A fitted model's guesses for real and hypothetical materials.

rhombohedral TlK3Cl6 in R3; ML-r2SCAN; mh* (DOS) 22.6 m_0
monoclinic CaCr2P4PbO14 in P2_1/c, at 300 K; ML-r2SCAN+U; median heat-carrier speed 2.44 km s⁻¹
tetragonal Cu23CoEu2SrO17 in P4mm; ML-r2SCAN+U (remark: probably metallic, and in good metals electrons carry most of the heat); minimal lattice thermal conductivity (k_min) 0.83 W/(m K)
monoclinic Al2Ba5Si12SbF in P2_1; ML-r2SCAN+U; zero-point vibrational energy 39.7 meV atom⁻¹
orthorhombic Fe7Zr3Si4 in Immm; ML-r2SCAN; elastic stiffness C12 117 GPa
trigonal SnSeO in P3m1; ML-r2SCAN+rVV10; vibrational free energy at 200 K 23.2 meV atom⁻¹
Y4Ru5Ag in C2/m; ML-r2SCAN; resistivity–mean free path product along the worst axis 40.0 ×10⁻¹⁶ Ω m²
MnNiRuSn in I-4m2; ML-r2SCAN; dip reflectance 48.1 %